| Crystal | Symmetry | Method | Hole effective mass m_p* [mₑ] |
|---|---|---|---|
| KLiBeZnH₆ | I222 | ML-DFT-r2SCAN | 1.35 |
| B₃H₅N₃O₄P | R3̄m | ML-r²SCAN+rVV10 | 3.2 |
| K₂NaCaInTe₄Pt | Cm | ML-r²SCAN+rVV10 | 0.89 |
| CaCd₃F₈ | Pm3̄m | ML-DFT-r2SCAN | 3.4 |
| gallium vanadate (GaVO₄) | C2/c | ML-DFT-r2SCAN | 3.6 |
| Sc₃AlTe₆ | Cmc2₁ | ML-r²SCAN+rVV10 | 0.50 |
| CsKSb₂Se₄ | P1 | ML-r²SCAN+rVV10 | 2.13 |
| Cu2MnSnTe4 | I-42m | ML-r²SCAN+rVV10 | 0.64 |
| Rb₂BaBr₄ | I4̄2d | ML-r²SCAN+rVV10 | 4.3 |
| HfTa(PO₄)₃ | R3c | ML-DFT-r2SCAN | 5.9 |
| Rb₃Au₂I₃Cl₂ | I4/mmm | ML-r²SCAN+rVV10 | 1.33 |
| SrCaYBiO₆ | P1̄ | ML-r²SCAN+rVV10 | 4.0 |